Machine-learning estimates for real and hypothetical materials (not simulated directly).

Compound; Space group; Functional; Result
RbPbClO4; P21/m; ML-r²SCAN; electron DOS effective mass 1.3 m_0
Pa3NbV4O20; Pm; ML-DD-r2SCANH with spin-orbit coupling; bandgap difference (lowest direct − fundamental, DD-r2SCANH) 0.02 eV
K₃Bi(AsO₄)₂; P3̄m1, trigonal; ML-HSE06; predicted smallest direct band-gap energy Eg,dir 4.6 eV
LaNbAg; P4/nmm; ML-r²SCAN; imaginary part of the interband dielectric function at 0.75 eV 41